- amorphous Ba0.52Al0.23Si0.17Ti0.08O1.365: ML-HSE06 (remark: a learned potential made the glass) estimated band gap including tail states 4.81 eV
- amorphous silicon lanthanum oxynitride (La/(Si+La) = 0.28, N/(N+O) = 0.38): ML-r2SCAN (remark: a learned potential made the glass) estimated band gap including tail states 3.27 eV
- amorphous silicon yttrium oxynitride (Y/(Si+Y) = 0.06, N/(N+O) = 0.1): ML-r2SCAN (remark: a learned potential made the glass) estimated band gap including tail states 4.06 eV
- amorphous Ge0.11Si0.24Te0.65: ML-HSE06 (remark: a learned potential made the glass) estimated electronic band gap ignoring tail states 1.58 eV
- amorphous Sb30Si22Te48: ML-r2SCAN+D3 (remark: a learned potential made the glass) estimated electronic band gap ignoring tail states 1.11 eV
- amorphous Si0.84Mg0.12Al0.04O1.86: ML-HSE06 (remark: a learned potential made the glass) estimated band gap including tail states 5.82 eV
- amorphous Sb16Si11As12Se61: ML-HSE06 (remark: a learned potential made the glass) estimated electronic band gap ignoring tail states 2.31 eV
- amorphous Si0.15As0.25Te0.6: ML-HSE06 (remark: a learned potential made the glass) estimated electronic band gap ignoring tail states 1.52 eV